Surrogate-model predictions

{"formula": "R-3m CuInO2(11-20) deposited on Fddd RuGa2(111)", "xc": "ML-estimated r²SCAN+rVV10", "work of separation [J/m²]": 2.13}
{"formula": "Pnma Nb2C(201) deposited on P6/mmm VB2(10-12)", "xc": "ML-estimated r²SCAN+rVV10", "work of separation [J/m²]": 4.34}
{"formula": "Mo(110) in contact with MoB2(10−14)", "xc": "ML-estimated r²SCAN+rVV10", "remark": "this method has passed no lab check, and failed one on pairs that react", "work of separation [J/m²]": 4.39}
{"formula": "Pm-3m ScAl3(100) on Im-3m Ir3Ge7(100)", "xc": "ML-estimated r²SCAN+rVV10", "work of separation [J/m²]": 2.61}
{"formula": "I4/mcm Nb5Ge3(101) deposited on I4/mcm Nb5Si3(101)", "xc": "ML-estimated r²SCAN+rVV10", "work of separation [J/m²]": 5.36}
{"formula": "Be(0001) in contact with ZnF2(100)", "xc": "ML-estimated r²SCAN+rVV10", "remark": "this method has passed no lab check, and failed one on pairs that react", "work of separation [J/m²]": 1.34}
{"formula": "R-3m Sb(0001) on Imm2 Cu2SnTe3(101)", "xc": "ML-estimated r²SCAN+rVV10", "work of separation [J/m²]": 0.5}
{"formula": "Fd-3m LuIr2(111) deposited on P6_3/mmc Mg(0001)", "xc": "ML-estimated r²SCAN+rVV10", "work of separation [J/m²]": 3.53}
{"formula": "I4/m Hf5Te4(110) deposited on Pnma Rb2ZnCl4(010)", "xc": "ML-estimated r²SCAN+rVV10", "remark": "this method failed a lab check: work of separation", "work of separation [J/m²]": 0.45}
{"formula": "La(001) on Al-ended V2AlC(0001) (211 MAX structure)", "xc": "ML-estimated r²SCAN+rVV10", "remark": "this method has passed no lab check, and failed one on pairs that react", "work of separation [J/m²]": 2.24}
{"formula": "Hf(0001) in contact with MgO(001)", "xc": "ML-estimated r²SCAN+rVV10", "remark": "this method failed a lab check: a work of adhesion's change between two substrates", "work of separation [J/m²]": 1.18}
{"formula": "Fd-3m Fe3O4(110) deposited on Im-3m Fe(110)", "xc": "ML-estimated r²SCAN+rVV10", "work of separation [J/m²]": 3.23}